Approximate values: calculated results with some random noise added.

What does approximate HSE give for the highest saddle-point energy for solute jumps of migration of the Mg_B–V_B pair in zinc-blende BN (q = -4) (remark: The guest and the vacancy have formal charges of one sign, so they may repel, and be kept together only by the definition)? about 0.4 eV.
The short answer is that the approximate HSE highest saddle-point energy for solute jumps for migration of the Si_Zn–V_Zn pair in zinc-blende SZn (q = 0) is 2.12 eV.
When migration of the As_Si–V_Si pair in 3C-CSi (q = +1) (remark: In r2SCAN the search met a form with two or more host atoms on other elements' sites, 2.7 eV under the path's top; The program warned of excitonic_instability at the lowest form or on the highest hop, so an electronic state may not be the lowest; At the highest saddle the closed shell isn't the lowest electronic state; If the spin changes on the way, to 2 unpaired electrons, the barrier in r2SCAN could be as low as 5.59 eV; If the spin changes on the way, to 2 unpaired electrons, the barrier in HSE06 could be as low as 6.25 eV) is treated with approximate HSE, the highest saddle-point energy for solute jumps is about 7.19 eV.
Q: What is the approximate r²SCAN highest saddle-point energy for solute jumps for migration of the F_O–V_O pair in polar orthorhombic HfO2 (q = +3) (remark: The guest and the vacancy have formal charges of one sign, so they may repel, and be kept together only by the definition)? A: 0.8 eV.
When Zr migration by the vacancy mechanism in NiSi (Pnma, orthorhombic, on Ni's site, paired with a vacancy of Ni) is treated with approximate r²SCAN, the highest saddle-point energy for solute jumps is 0.47 eV.
Approximate r²SCAN highest saddle-point energy for solute jumps for migration of the Ti_Sn–V_Sn pair in rutile O2Sn (q = -4): 2.1 eV.
For reference, the approximate r²SCAN highest saddle-point energy for solute jumps for migration of the Be_La–V_La pair in hexagonal La2O3 (q = -4) (remark: The guest and the vacancy have formal charges of one sign, so they may repel, and be kept together only by the definition) is 0.81 eV.
At the approximate HSE level, the highest saddle-point energy for solute jumps for S migration by the vacancy mechanism in SnO (P4/nmm, tetragonal, on O's site, paired with a vacancy of O, charge 0) (remark: The lowest form's or the saddle's largest moves, in the smaller cell and then in HSE06, add up to over 0.8 Å, so HSE06's value is less sure) is 0.76 eV.
The highest saddle-point energy for solute jumps for migration of the Ga_Ge–V_Ge pair in diamond-cubic Ge (q = -2, unpaired electrons: 1) (remark: The final single points moved r2SCAN's barrier by -0.14 eV, so it depends on the k-points, or on which electronic state a run finds; At the lowest form or the saddle a carrier is only weakly bound, and spreads over much of the supercell; The program warned of excitonic_instability at the lowest form or on the highest hop, so an electronic state may not be the lowest), according to approximate r²SCAN, is about 0.17 eV.
